Estimated by a model fitted to DFT

formula & method & ideal work of separation (W_sep) [J/m^2] \\
\hline
orthorhombic ZrPtGe(100)/cubic SrHg(110) interface & ML-r²SCAN+rVV10 & 1.94 \\
tetragonal CoPt(100)/hexagonal lanthanum(0001) interface & ML-r²SCAN+rVV10 & 4.21 \\